Estimated by a model fitted to DFT

| formula | functional | remark | interfacial work of separation [J/m2] |
|---|---|---|---|
| Ti(0001)/TiO(001) junction | ML-r2SCAN+rVV10 | - | 3.58 |
| WSi2(110)/YbSi2(10-11) junction | ML-r2SCAN+rVV10 | - | 2.25 |
| Mo3B2(201)/V3B2(100) junction | ML-r2SCAN+rVV10 | - | 5 |
| cubic ZnS(110)/HfS2(0001) junction | ML-r2SCAN+rVV10 | - | 0.21 |
| Im-3m Mo(110) on P63/mcm Hf5Si3(10-10) | ML-r2SCAN+rVV10 | - | 5.32 |
| Mo2N(100)/cubic CdS(100) junction | ML-r2SCAN+rVV10 | this method failed a lab check: work of separation | 2.01 |
| Nb-ended NbB2(0001)/La(001) interface | ML-r2SCAN+rVV10 | this method has passed no lab check, and failed one on pairs that react | 2.93 |
| Cu3Al(100)/CaSb2O6(10-11) junction | ML-r2SCAN+rVV10 | this method failed a lab check: work of separation | 1.83 |
| Ni(111)/Zr5Al3C(0001) junction | ML-r2SCAN+rVV10 | - | 4.02 |
| IrGe(001)/Ir3Si4(100) junction | ML-r2SCAN+rVV10 | - | 3.81 |
| Ca2V2O7(101)/Rb2SnCl6(100) junction | ML-r2SCAN+rVV10 | - | 0.64 |
| LaCd(110)/AgGaS2(101) junction | ML-r2SCAN+rVV10 | this method failed a lab check: work of separation | 1.82 |
| NdZn(100)/tetragonal MoO2(100) junction | ML-r2SCAN+rVV10 | - | 2.89 |
| MgB2(10−11)/Os(0001) interface | ML-r2SCAN+rVV10 | this method has passed no lab check, and failed one on pairs that react | 3.83 |
| Ho(0001)/CuAlS2(101) junction | ML-r2SCAN+rVV10 | this method failed a lab check: work of separation | 2.3 |
| TiTe2(0001)/TaNi2(110) junction | ML-r2SCAN+rVV10 | - | 1.7 |